{"compound": "TiAl on top of AlN(0001)", "method": "ML-r2SCAN with HSE06 band edges", "remark": "this method failed a lab check", "electron barrier [eV]": 2.97}
{"compound": "HfN on top of SiGe(110)", "method": "ML-r2SCAN with HSE06 band edges", "remark": "this method failed a lab check", "electron barrier [eV]": 0.79}
{"compound": "YRh on 6H-SiC(000-1)", "method": "ML-r2SCAN with HSE06 band edges", "remark": "this method failed a lab check", "electron barrier [eV]": 1.69}
{"compound": "Hf3Si2 on top of diamond(110)", "method": "ML-r2SCAN with HSE06 band edges", "remark": "this method failed a lab check", "electron barrier [eV]": 4.30}
{"compound": "TiSb on top of 3C-SiC(001)", "method": "ML-r2SCAN with HSE06 band edges", "remark": "this method failed a lab check", "electron barrier [eV]": 0.24}
{"compound": "Ni2Si on top of AlGaN2(000-1)", "method": "ML-r2SCAN with HSE06 band edges", "remark": "this method failed a lab check", "electron barrier [eV]": 1.82}
{"compound": "ScRh3 on GaN(10-10)", "method": "ML-r2SCAN with HSE06 band edges", "remark": "this method failed a lab check", "electron barrier [eV]": 1.07}
{"compound": "WIr3 on top of In2AsP(110)", "method": "ML-r2SCAN with HSE06 band edges", "remark": "this method failed a lab check", "electron barrier [eV]": -0.18}
{"compound": "ScCu2Ga on H-terminated diamond(110)", "method": "ML-r2SCAN with HSE06 band edges", "remark": "this method failed a lab check", "electron barrier [eV]": 4.84}
{"compound": "TaV2 on InAlP2(001)", "method": "ML-r2SCAN with HSE06 band edges", "remark": "this method failed a lab check", "electron barrier [eV]": 1.09}
{"compound": "NbCo2 on top of AlSb(001)", "method": "ML-r2SCAN with HSE06 band edges", "remark": "this method failed a lab check", "electron barrier [eV]": 1.05}
{"compound": "Mg3La on top of Si(110)", "method": "ML-r2SCAN with HSE06 band edges", "remark": "this method failed a lab check", "electron barrier [eV]": 0.41}
{"compound": "TiB on top of 6H-SiC(0001)", "method": "ML-r2SCAN with HSE06 band edges", "remark": "this method failed a lab check", "electron barrier [eV]": 0.74}
{"compound": "La4Rh3 on InGaP2(110)", "method": "ML-r2SCAN with HSE06 band edges", "remark": "this method failed a lab check", "electron barrier [eV]": 0.73}
{"compound": "Pd2B on top of InGaAs2(001)", "method": "ML-r2SCAN with HSE06 band edges", "remark": "this method failed a lab check", "electron barrier [eV]": 0.02}
{"compound": "V2H on top of 4H-SiC(000-1)", "method": "ML-r2SCAN with HSE06 band edges", "remark": "this method failed a lab check", "electron barrier [eV]": 1.11}